Estimated by a model fitted to DFT

A pair made of F on the O site and Cd on the In site in bixbyite In2O3 was studied in ML-HSE06 (remark: shallow levels aren't counted), where its (+/0) level relative to the valence band maximum equals 0.4 eV.
Within ML-estimated HSE06, F on Si's site next to Zr on Si's site in 4H-SiC (P63mc) (remark: shallow levels aren't counted) is found to have a (−/2−) level relative to the valence band maximum of 2.86 eV.
Within ML-HSE06, a pair made of Be in an interstitial position and a Ga monovacancy in ZnGaInO4 (No. 10) (atomically ordered alloy) (remark: shallow levels aren't counted) is found to have a (0/−) level relative to the valence band maximum of 0.95 eV.
A pair made of Sr on the Hf site and Ba on the Hf site in monoclinic HfO2 was studied in ML-HSE06 (remark: shallow levels aren't counted), where its (0/2−) level relative to the valence band maximum equals 1.55 eV.